{"formula": "AlInAuZnTh", "sg": "P4/nmm, #129", "xc": "ML-DFT-r2SCAN", "density [g/cm³]": 10.0}
{"formula": "Rb2BaZn4Ga4Nb8O32", "sg": "P1", "xc": "ML-DFT-r2SCAN", "density [g/cm³]": 5.04}
{"formula": "Ru6Ta14Sc3O41", "sg": "R-3m, #166", "xc": "ML-DFT-r2SCAN", "density [g/cm³]": 8.81}
{"formula": "Ir5TiIn6", "sg": "Cmmm, #65", "xc": "ML-DFT-r2SCAN", "density [g/cm³]": 13.4}
{"formula": "Al3ScRhNiHf3", "sg": "P-6, #174", "xc": "ML-DFT-r2SCAN", "density [g/cm³]": 8.70}
{"formula": "Al3Rh4CuBa2", "sg": "P-4m2, #115", "xc": "ML-DFT-r2SCAN", "density [g/cm³]": 7.00}
{"formula": "AuPdZn2Cl12", "sg": "P21/c, #14", "xc": "ML-DFT-r2SCAN", "density [g/cm³]": 3.47}
{"formula": "Cs2EuNb5O15", "sg": "Pbam", "xc": "ML-DFT-r2SCAN", "density [g/cm³]": 5.75}
{"formula": "Ga4Si", "sg": "I4/m", "xc": "ML-OFR2", "density [g/cm³]": 5.87}
{"formula": "MnMoVTa", "sg": "P4mm, #99", "xc": "ML-DFT-r2SCAN", "density [g/cm³]": 10.8}
{"formula": "NiRhCu3", "sg": "P-1", "xc": "ML-DFT-r2SCAN", "density [g/cm³]": 10.0}
{"formula": "Au3Co15Fe3Sc", "sg": "Pmmm, #47", "xc": "ML-DFT-r2SCAN", "density [g/cm³]": 10.2}